Estimates, from a fitted model

// CeTl2Br5: ML-estimated static relative permittivity is 15.8

Regarding Ca4LaGa3O10, its ML-estimated low-frequency dielectric constant is 15.

We note that In5O6 has an ML-estimated dielectric constant of 18.

The ML-estimated static dielectric constant of CsZnF3, for what it's worth, is 10.0.